Machine-learning estimates, not calculations

Crystal; Method; Work of separation [J/m²]
Nb₂AlC(0001) with a FePt(100) overlayer; estimated r2SCAN+rVV10; 5.4
Ibam Ti6Ge5(010) on Im-3m Fe(110); estimated r2SCAN+rVV10; 3.9
ScPt(110) with a PrMg(110) overlayer; estimated r2SCAN+rVV10; 2.1
P-4m2 InGaP2(112) [zincblende (110)] on Pm-3m Ca3BiN(110); estimated r2SCAN+rVV10; 0.9